Estimated by a model fitted to DFT

SrRuO3(010) with a Pd7Se2(10-1) overlayer was studied in ML-estimated r²SCAN+rVV10, where its work of separation equals 1.97 J/m².
ScSi(010) with a Hf(10-10) overlayer was studied in ML-estimated r²SCAN+rVV10, where its work of separation equals 2.6 J/m².